Rough figures, taken from calculations and perturbed at random

approximate DFT-HSE06 run on alpha-GaN, Li–C complex (LiGa–CN) (remark: C_N–Li_Ga(+5) can rearrange into a lower defect; C_N–Li_Ga(+5) may not be converged; C_N–Li_Ga(+3) can rearrange into a lower defect; C_N–Li_Ga can rearrange into a lower defect) finished: (5+/3+) charge transition level above the VBM = 0.32 eV
approximate DFT-HSE06 run on monoclinic HfO2 (P21/c), Ti on Hf's site next to interstitial F (remark: the host may rearrange around Ti_Hf–F_i(0); Ti_Hf–F_i can rearrange into a lower defect; the host may rearrange around F_i(0); F_i can rearrange into a lower defect) finished: pairing energy (positive = bound) for neutral pair from neutral constituents = 0.22 eV